InBi3Cs4P8Se28 (C2) | ML-HSEsol | E_f -0.45 eV per atom
Bi2Te3 (bismuth telluride) (C2/m) | ML-HSE06 hybrid DFT | predicted electronic band gap 0.60 eV
monoclinic InNbO4(010)/cubic MgSe(100) stack | ML-r2SCAN+rVV10 with HSE06 band edges | VBO (InNbO4 relative to MgSe) -2.60 eV
amorphous Si51La26Al23 oxide | ML-r2SCAN meta-GGA (remark: a learned potential made the glass) | formation energy per atom (ΔEf) -3.20 eV per atom
largely disordered Zr3Ca/amorphous Al2O3 stack | ML-r2SCAN meta-GGA (remark: a learned potential made the glass) | unrelaxed Wad 4.12 J/m2
non-crystalline SiO2-Ga2O3 (molar ratio 71:29) | ML-r2SCAN+rVV10 (remark: a learned potential made the glass) | formation energy per atom (E_form) -2.52 eV per atom
NbTe2 (niobium ditelluride) (C2/m), (001) slab | ML-r2SCAN+D4 | work function φ 5.04 eV
IrSi4P4 (P1), (10-2) slab | ML-r2SCAN meta-GGA | work function φ 4.93 eV